Surrogate-model predictions for real and hypothetical materials (not simulated directly):

We ran ML-HSE06 hybrid DFT on SrAg2F4 in C2/m and found that its predicted band gap is 3.28 eV.
We ran ML-HSE06 hybrid DFT on monoclinic AgBiZnF6 in Cm, No. 8 and found that its predicted band gap is 4.81 eV.
When rhombohedral K3AgSe2 in R-3c, No. 167 is calculated with ML-HSE06 hybrid DFT, the predicted band gap is 3.01 eV.
When monoclinic HgGeSe in P21/m, No. 11 is calculated with ML-HSE06 hybrid DFT, the predicted band gap is 0.00 eV.
We ran ML-HSE06 hybrid DFT on monoclinic Bi4Te3Se3 in Cm, No. 8 and found that its predicted band gap is 0.72 eV.
When monoclinic Mg6V2AsO9 in P21/c, No. 14 is calculated with ML-HSE06 hybrid DFT, the predicted band gap is 1.60 eV.
When monoclinic KPa3Se2I6O6 in P2, No. 3 is calculated with ML-HSE06 hybrid DFT, the predicted band gap is 1.55 eV.
When tetragonal Cu5GeSb in P4/mmm, No. 123 is calculated with ML-HSE06 hybrid DFT, the predicted band gap is 0.00 eV.
We ran ML-HSE06 hybrid DFT on monoclinic Hf2PNSe in P21/m, No. 11 and found that its predicted band gap is 0.71 eV.
When tetragonal ScSnNbO6 in P42nm, No. 102 is calculated with ML-HSE06 hybrid DFT, the predicted band gap is 3.90 eV.
We ran ML-HSE06 hybrid DFT on CaSn2O5 in Cmcm and found that its predicted band gap is 3.43 eV.
When Lu15BiZr16O56 in C2 is calculated with ML-HSE06 hybrid DFT, the predicted band gap is 4.85 eV.
We ran ML-HSE06 hybrid DFT on orthorhombic Ba7Ca6SnAs6P4 in Cmc21, No. 36 and found that its predicted band gap is 1.41 eV.
We ran ML-HSE06 hybrid DFT on trigonal Fe7Te8 in P3121, No. 152 and found that its predicted band gap is 0.00 eV.
When orthorhombic InSc2N2 in Immm, No. 71 is calculated with ML-HSE06 hybrid DFT, the predicted band gap is 0.00 eV.
We ran ML-HSE06 hybrid DFT on triclinic C11H16ClBrO3 in P-1, No. 2 and found that its predicted band gap is 5.00 eV.